Estimated by a model fitted to DFT

[ML-HSE06] anatase (TiO2), 1NN complex of one Mn atom in place of a host Ti atom with one C atom in place of a host O atom (remark: shallow levels aren't counted): location of ε(+1/0) above the valence band edge = 3.33 eV
[ML-hybrid DFT (HSE06)] monoclinic hafnium dioxide (P2_1/c), defect pair of an oxygen monovacancy and a vanadium interstitial defect (remark: shallow levels aren't counted): ε(+4/+3) − E_v = 2.45 eV
[ML-predicted HSE06] wurtzite GaN, Mn on Ga's site next to P on N's site: binding energy (positive if they attract) (Mn_Ga(+1) + P_N(0) → Mn_Ga–P_N(+1)) = 0.81 eV
[estimated HSE06] zincite (ZnO), Be replacing a Zn atom paired with Mg on the Zn site: equilibrium binding energy at the conduction band's bottom = -0.01 eV
[ML-estimated HSE06] α-quartz SiO2 (P3221), N on O's site next to Zn on Si's site: binding energy of the complex formed via N_O(-1) + Zn_Si(-2) → N_O–Zn_Si(-3) = -1.99 eV
[ML-predicted HSE06] C (Fd-3m), nearest-neighbor pair of interstitial O and Al replacing a C atom (remark: shallow levels aren't counted): transition level above valence band (-1/-3) = 4.68 eV
[estimated HSE06] c-Si, Ge atom occupying a Si site next to a Pd_Si substitution: defect-pair binding energy for Ge_Si(0) + Pd_Si(-1) → Ge_Si–Pd_Si(-1) = 0.01 eV
[ML-predicted HSE06] rock-salt MgO, nearest-neighbor pair of a S_O substitution and Na at a Mg site: binding energy (positive if they attract) (Na_Mg(-1) + S_O(+2) → Na_Mg–S_O(+1)) = 1.33 eV